Estimated by a model fitted to DFT

| Crystal | Symmetry | Case | Theory | Result |
|---|---|---|---|---|
| germanium | - | Fe interstitial in the +2 charge state | surrogate r2SCAN | migration barrier 0.42 eV |
| YOF | - | 0 state of Sn interstitial, rhombohedral | ML-estimated r2SCAN | migration barrier 1.58 eV |
| ZrSiO4 | I41/amd | +1 state of the Pt interstitial, zircon-type | estimated HSE06 | energy barrier for diffusion (excluding formation) 0.72 eV |
| Si2N2O | - | interstitially diffusing Cr with charge 0, orthorhombic | ML-estimated r2SCAN | migration barrier 0.46 eV |
| AlAs | F-43m | migration of interstitial La, zinc-blende, charge +1 | ML-r2SCAN | migration barrier 1.48 eV |
| ZnTe | - | diffusing Be interstitials, q = 0, zinc-blende | ML-predicted r2SCAN | rate-limiting migration barrier 0.67 eV |
| BeO | - | diffusing P interstitials in charge state +5, wurtzite | ML-r2SCAN | migration barrier 3.25 eV |
| tetragonal SnO | P4/nmm, no. 129 | diffusion of interstitial vanadium, q=+5 | estimated HSE06 | migration barrier 1.2 eV |
| zinc-blende ZnSe | - | As interstitial in charge state +1 | ML-HSE06 | energy barrier for diffusion (excluding formation) 0.66 eV |
| Al2O3 | C2/m | interstitial As diffusion, θ-phase, charge +3 | ML-HSE06 | rate-limiting migration barrier 1.16 eV |
| wurtzite AlN | - | Hf substituting Al and migrating via a Al vacancy in the -2 charge state | ML-predicted r2SCAN | long-range migration barrier 2.68 eV |
| zinc-blende GaAs | - | diffusing Pd interstitials, q = 0 | surrogate r2SCAN | diffusion barrier 0.29 eV |
| Si | Fd-3m | Ni migration by the interstitial mechanism, diamond-cubic, charge +1 | ML-estimated r2SCAN | rate-limiting migration barrier 0.23 eV |
| SiC | - | interstitial Cl atoms in the +3 charge state, 3C | ML-estimated r2SCAN | diffusion barrier 2.36 eV |
| HfO2 | Pca21 | diffusing Ru interstitials in the +2 charge state, polar orthorhombic | ML-predicted HSE06 | activation energy for migration 3.33 eV |
| rhombohedral LAO | - | interstitial vanadium diffusion, q = 0 | surrogate r2SCAN | migration barrier 1.8 eV |